| Crystal | Space group | System | Functional | Remark | Trap level E_t − E_v (0/−) [eV] |
|---|---|---|---|---|---|
| GeO(SO4) | C2/c | Al-for-Ge substitution (Al_Ge) | ML-DFT-HSE06 | further charges may be stable | 1.0 |
| SiO2 | Cc | Al-for-Si substitution (Al_Si) | ML-DFT-HSE06 | further charges may be stable | 1.5 |